ZrCsFrI6 (space group C2), evaluated at temperature T = 300 K by ML-r2SCAN+rVV10 -> lattice thermal conductivity without isotope scattering 0.240 W/m-K
TiPoO4 (space group Pnc2), evaluated at temperature T = 300 K by ML-r2SCAN+U -> lattice thermal conductivity without isotope scattering 3.00 W/m-K
Ba2CoNbO6 (space group Fm-3m), at 300 K by ML-r2SCAN+U -> lattice thermal conductivity without isotope scattering 10.7 W/m-K
IrCoZr2Sb2 (space group I-42d), temperature: 300 by ML-r2SCAN -> average lattice thermal conductivity κL at 300 K without isotope scattering (Boltzmann transport equation, r2SCAN) 13.5 W/m-K